Estimated by a model fitted to DFT

Within ML-r2SCAN+rVV10, α-Al(111) on top of cubic LaTe(100) is found to have an interface separation energy of 1.11 J/m^2.